Values estimated by a neural network for materials that may not exist (not calculations):

ML-r2SCAN+rVV10 with HSE06 band edges run on hexagonal Tc(10-11)/double perovskite Ca3WO6(001) stack (remark: this method failed a lab check) finished: Schottky barrier to the conduction band = 0.77 eV
ML-r2SCAN+rVV10 with HSE06 band edges run on fcc Cu(110)/cubic AlSb(110) stack (remark: this method failed a lab check) finished: Schottky barrier to the conduction band = 0.95 eV
ML-r2SCAN+rVV10 with HSE06 band edges run on hexagonal Co(0001)/orthorhombic Ca2Ge(100) stack (remark: this method failed a lab check) finished: Schottky barrier to the conduction band = 0.28 eV
ML-r2SCAN+rVV10 with HSE06 band edges run on hexagonal Mo2GaC(0001)/hexagonal MoSe2(0001) stack (remark: this method failed a lab check) finished: Schottky barrier to the conduction band = 0.55 eV
ML-r2SCAN+rVV10 with HSE06 band edges run on hexagonal NiAs(10-10)/matlockite-type PbBrF(001) stack (remark: this method failed a lab check) finished: Schottky barrier to the conduction band = 0.78 eV
ML-r2SCAN+rVV10 with HSE06 band edges run on L10 MnPt(001)/cubic AlP(110) stack (remark: this method failed a lab check) finished: Schottky barrier to the conduction band = 0.70 eV
ML-r2SCAN+rVV10 with HSE06 band edges run on hexagonal Ta3AlC2(0001)/α-SrTa2O6(100) stack (remark: this method failed a lab check) finished: Schottky barrier to the conduction band = 0.39 eV
ML-r2SCAN+rVV10 with HSE06 band edges run on I4/mcm Mo2B(211) on Fm-3m SrO(100) (remark: this method failed a lab check) finished: Schottky barrier to the conduction band = 1.58 eV
ML-r2SCAN+rVV10 with HSE06 band edges run on Cmcm ZrSi2(001) on Amm2 KNbO3(010) (remark: this method failed a lab check) finished: Schottky barrier to the conduction band = -0.20 eV
ML-r2SCAN+rVV10 with HSE06 band edges run on α-Al(110)/trirutile MgTa2O6(101) stack (remark: this method failed a lab check) finished: Schottky barrier to the conduction band = 0.37 eV
ML-r2SCAN+rVV10 with HSE06 band edges run on δ-Ni2Si(001)/cubic PbSe(100) stack (remark: this method failed a lab check) finished: Schottky barrier to the conduction band = -0.13 eV
ML-r2SCAN+rVV10 with HSE06 band edges run on hexagonal NbB2(0001)/zircon-type TbPO4(110) stack (remark: this method failed a lab check; 4f levels left out) finished: Schottky barrier to the conduction band = 2.81 eV
ML-r2SCAN+rVV10 with HSE06 band edges run on trigonal Sb2Te(0001)/cubic GaAs(110) stack (remark: this method failed a lab check) finished: Schottky barrier to the conduction band = 0.82 eV
ML-r2SCAN+rVV10 with HSE06 band edges run on I4/mcm Ni2B(101) on P-3m1 MgBr2(0001) (remark: this method failed a lab check) finished: Schottky barrier to the conduction band = 1.34 eV
ML-r2SCAN+rVV10 with HSE06 band edges run on cubic Ta3Al2C(100)/trirutile MgSb2O6(100) stack (remark: this method failed a lab check) finished: Schottky barrier to the conduction band = -0.28 eV
ML-r2SCAN+rVV10 with HSE06 band edges run on α-Ta(110)/cubic CsAu(110) stack (remark: this method failed a lab check) finished: Schottky barrier to the conduction band = -0.14 eV